crystal  symmetry  system  method  remark  result
monolayer α-In2Se3 (octahedral In down) on graphite  -  -  ML-r²SCAN+rVV10 with HSE06 band edges  this method failed a lab check  Φ_Bn -0.17 eV
Co3LaO6  C2/m, monoclinic  -  ML-r²SCAN+U  without LO-TO splitting  ω_max(Γ) 659 cm⁻¹
1L-ZrS2/Mo(110) interface  -  -  ML-r²SCAN+rVV10 with HSE06 band edges  this method failed a lab check  Φ_Bn 0.55 eV
In0.1875Al0.8125As0.5P0.5/Al0.4375Ga0.5625As0.4375P0.5625 on GaAs(001)  -  -  ML-HSE06 with spin–orbit coupling  this method failed a lab check  band offset VBM(first layer) − VBM(second layer) -0.24 eV
BaO  P6_3/mmc, hexagonal  Ba-site K (K_Ba)  ML-r²SCAN with HSE06 band edges  further charges may be stable  transition level ε(0/1−) measured from the VBM 0.45 eV
AuIrTa  Imm2, orthorhombic  -  ML-r²SCAN  -  unscreened plasma frequency 4.92 eV
P6/mmm CoSn(10-10) on Fm-3m LiBr(100)  -  -  ML-r²SCAN+rVV10  this method failed a lab check  ideal work of separation (W_sep) 0.42 J m⁻²
BiGaSO6  P312  (11-20) surface, from the bulk band edges  ML-r²SCAN  -  ionization potential (IP) 6.86 eV